Within ML-r2SCAN, orthorhombic MnCuB (Cmcm) is found to have an interband ε2 (5 eV) of 8.29. Within ML-r2SCAN, Pd2Cu7Zn2Al (P2/m) is found to have an interband ε2 (5 eV) of 6.09. Within ML-r2SCAN, Mo3NiPtN (P213) is found to have an interband ε2 (5 eV) of 10.8. tetragonal Ba₄SrCa₂La₂Bi₅ (I4/mmm) was studied in ML-r2SCAN+rVV10, where its interband ε2 (5 eV) equals 6.87. Within ML-r2SCAN, Y3FeCo5Cu2Sn4 (R-3m) is found to have an interband ε2 (5 eV) of 8.44. Within ML-r2SCAN, Sr2Ta3Zn3SiAg (P-4) is found to have an interband ε2 (5 eV) of 6.03. tetragonal PbB₂Bi (P4/mmm) was studied in ML-r2SCAN, where its interband ε2 (5 eV) equals 6.17. Within ML-r2SCAN, orthorhombic SnSr₃ (Imm2) is found to have an interband ε2 (5 eV) of 3.03.